Surrogate-model predictions for materials that may not exist (not simulated directly):

SnMgCu$_2$Te$_4$ [I$\bar{4}$2m, #121] was studied in ML-r2SCAN, where its effective mass of holes equals 0.55 m0.